Machine-learning estimates, not calculations

Crystal, Space group, System, Theory, Remark, Result
zinc-blende GaAs, F-43m, F_As-Hf_Ga complex, ML-estimated HSE06, -, binding energy of the pair in charge state -1 1.59 eV
monoclinic HfO2, -, N on O's site next to interstitial N, ML-predicted HSE06, shallow levels aren't counted, +1/0 thermodynamic level (from VBM) 2.42 eV
silicon, -, nearest-neighbor pair of a cobalt interstitial and a Se_Si substitution, ML-HSE06, -, binding energy for E_F pinned at mid-gap 0.23 eV
cubic BN, -, titanium replacing a boron atom beside a B_N substitution, ML-HSE06, -, stabilization energy of the pair in B_N(-2) + Ti_B(0) → B_N–Ti_B(-2) 0.94 eV
2H-MoS2, P63/mmc, substitutional La on the Mo site and the S vacancy on neighbouring sites, estimated HSE06, -, E_B (neutral) 1.19 eV
wurtzite GaN, -, interstitial Li next to interstitial Mn, ML-predicted HSE06, -, defect-pair binding energy for Li_i(+1) + Mn_i(0) + e⁻ → Li_i–Mn_i(0) 0.29 eV
alpha-Al2O3, R-3c, "interstitial nickel next to an extra, interstitial nickel atom", ML-estimated HSE06, shallow levels aren't counted, thermodynamic charge transition level (0/-1) from the valence band 7.61 eV
4H-SiC, -, first-neighbour pair formed by a single Al atom replacing C and N substituting for Si, estimated HSE06, shallow levels aren't counted, ε(+2/+1) above the valence band maximum 0.37 eV